Machine-learning estimates (not first-principles results)

crystal & symmetry & case & functional & γ_surf [J m-2] \\
\hline
LaZnInSe₃ & #62 & (101)-oriented surface & ML-r²SCAN+rVV10 & 0.43 \\
GeSnO4 & Cmmm & (130) surface & ML-DFT-r2SCAN & 1.40 \\
SrPdIn & P63/mmc & (11-24) surface & ML-DFT-r2SCAN & 0.71 \\
Zr2In5Pb2N & R-3m & (10-110) surface & ML-DFT-r2SCAN & 0.44 \\